Estimates from a network trained on simulations (not simulated directly)

formula; method; remark; conduction-band offset ΔEc (barrier for electrons) [eV]
a-Zr0.7Lu0.3O1.13N0.48 gate dielectric on 4H-SiC; ML-r2SCAN with hybrid band edges; "a learned potential made the glass; this method failed a lab check"; -0.27